Properties predicted by machine learning (not simulated directly):

Compound & Functional & Remark & Electron barrier [eV] \\
\hline
Pbcn FeAl3Si2(001) on Pa-3 ZnSe2(100) & ML-r²SCAN+rVV10 with HSE06 band edges & this method failed a lab check & 1.3 \\